Values estimated by a neural network for real and hypothetical materials (not first-principles results).

Calculations on the (10-10) surface of KC7Bi3 in P6/m with an ML model of the study of adsorption in HSE06+D4 (starting from r2SCAN's structures) yield an adsorption energy of H by HSE06+D4 of -0.17 eV.
With ML-r²SCAN, we obtain for AuAl2 on AlGaN2(10-10) an interface energy of 1.05 J/m².
Calculations on amorphous Si49Hf33Mg18 oxide with ML-r2SCAN+rVV10 (remark: a learned potential made the glass) yield a density of 4.86 g/cm³.
Calculations on Ir (001)/Sr-terminated SrSnO3 (010) with ML-r2SCAN+rVV10 with HSE06 band edges yield an electron barrier of 0.65 eV.